Estimates, from a fitted model

Columns: ML-estimated elastic constant C11 [GPa]; ML-estimated Young's modulus [GPa]; ML-estimated Debye temperature θ_D [kelvin]; ML-estimated Hill shear modulus [GPa]
Al1.99Co0.048Fe0.18Mg0.032Mn0.74O4 270 220 710 90
RbTeCl₅ 19 15 150 5.9
K₂BaSe₂ 44 31 190 12
barium hexafluoropalladate 67 55 260 21
La₁.₈Sr₀.₂CuO₄ (space group I4/mmm) 260 190 420 72
La₄Ga₆Ge₆Mo (space group Im3̄m) 130 110 280 45
Ti0.5Y0.5O1.909 350 260 610 100
Cr₀.₁V₀.₉ 260 120 410 50